ML estimates (not first-principles results):

At the ML-DFT (r2SCAN) level, the Mg8Pd (101) surface (I4/mmm) shows an adsorption energy of S by r2SCAN of -2.4 eV. At the ML-DFT (r2SCAN) level, the BaCo2Ga5 (010) surface (Immm) shows an adsorption energy of C by r2SCAN of 2.6 eV.